Estimates from a network trained on simulations for known or invented materials (not calculations).

Crystal & Space group & System & Method & Result \\
\hline
BaCrO3(10-10) surface & P63/mmc, hexagonal & - & ML-DFT (r2SCAN) & H adsorption energy (r2SCAN) -0.91 eV \\
VSn(10-10) surface & P63/mmc, hexagonal & - & ML-DFT (r2SCAN) & r2SCAN-calculated adsorption energy E_ads for NH3 -1.06 eV \\
Ti2Ta3Mo4(0001) surface & P-3m1, trigonal & - & ML-RPBE & ΔE_ads(CO) at the RPBE level -2.39 eV \\
ScTaC(010) surface & Cmm2, orthorhombic & - & an ML model of the study of adsorption in HSE06+D4 (starting from r2SCAN's structures) & N adsorption energy (HSE06+D4) -2.77 eV \\
Ni5CuGe2(310) surface & I4/mmm, tetragonal & - & ML-DFT (r2SCAN) & Cl adsorption energy (r2SCAN) -1.51 eV \\
Hf2PbB3(10-13) surface & P-3m1, trigonal & - & an ML model of the study of adsorption in HSE06+D4 (starting from r2SCAN+rVV10's structures) & H adsorption energy (HSE06+D4) -0.97 eV \\
WFe5Co6 & Immm & (100) surface & an ML model of the study of adsorption in HSE06 (starting from r2SCAN's structures) & H adsorption energy (HSE06) -0.88 eV \\
Zn3Ag3Al(110) surface & Ia-3d, cubic & - & ML-DFT (r2SCAN) & S adsorption energy (r2SCAN) -1.42 eV \\
SmTi6S8(01-12) surface & R-3, rhombohedral & - & ML-RPBE & H adsorption energy (RPBE) -0.51 eV \\
In2AlAsP2(100) surface & Cmc21, orthorhombic & - & ML-RPBE & N adsorption energy (RPBE) 1.26 eV \\
Fe3Ga2 & P4/mbm & (100) surface & ML-DFT (r2SCAN) & F adsorption energy (r2SCAN) -1.16 eV \\
Y2Pt(110) surface & I4/mmm, tetragonal & - & an ML model of the study of adsorption in HSE06+D4 (starting from r2SCAN's structures) & O adsorption energy (HSE06+D4) -3.19 eV \\
V5CrSi2 & P-4m2 & (113) surface & ML-RPBE & N adsorption energy (RPBE) -2.32 eV \\
C8Cl8(100) surface & I41/a, tetragonal & - & ML-DFT (r2SCAN) & F adsorption energy (r2SCAN) 1.22 eV \\
Ti2Ge3Si(102) surface & Amm2, orthorhombic & - & an ML model of the study of adsorption in HSE06 (starting from r2SCAN+rVV10's structures) & H adsorption energy (HSE06) -0.17 eV \\
La3CuAg2(110) surface & Cmmm, orthorhombic & - & an ML model of the study of adsorption in HSE06 (starting from r2SCAN's structures) & H adsorption energy (HSE06) -0.69 eV \\
CuMgNiCoSe4 & P21/m & (010) surface & ML-BEEF-vdW, on RPBE's structures & H adsorption energy (BEEF-vdW) 0.11 eV \\
Mg2MnTi3S8(11-23) surface & R-3m, rhombohedral & - & ML-RPBE & H adsorption energy (RPBE) 0.11 eV \\
ThO2 & Pbcn & (101) surface & ML-RPBE & H adsorption energy (RPBE) 1.24 eV \\
SrTi4N3(10-10) surface & P63/mmc, hexagonal & - & an ML model of the study of adsorption in HSE06 (starting from r2SCAN's structures) & energy of adsorption of OH from the Heyd–Scuseria–Ernzerhof (HSE06) functional -2.51 eV \\
YAg5Se4(010) surface & Immm, orthorhombic & - & an ML model of the study of adsorption in HSE06+D4 (starting from r2SCAN's structures) & HSE06-D4 adsorption energy of CO -0.38 eV \\
AgZr6N4(010) surface & Cmcm, orthorhombic & - & an ML model of the study of adsorption in HSE06 (starting from r2SCAN's structures) & H adsorption energy (HSE06) -1.10 eV \\
MgSnP2(112) surface & P-4m2, tetragonal & - & an ML model of the study of adsorption in HSE06 (starting from r2SCAN+rVV10's structures) & energy of adsorption of CO from the Heyd–Scuseria–Ernzerhof (HSE06) functional -0.56 eV \\
In3P2(110) surface & Pm, monoclinic & - & ML-DFT (r2SCAN) & H adsorption energy (r2SCAN) -0.15 eV \\